Neural-network predictions for possibly hypothetical materials (not first-principles results):

At the ML-r2SCAN+rVV10 level, In2Si2O5(OH)4 [#1] shows an elastic constant C12 of 57 GPa.

At the ML-r2SCAN+rVV10 level, In2SiSe5 [P21/c] shows an elastic constant C12 of 17 GPa.

At the ML-DFT-r2SCAN level, LaPd5As2 [#71] shows an elastic constant C12 of 99 GPa.

According to ML-DFT-r2SCAN, Re14VRu [#65] has an elastic constant C12 of 234 GPa.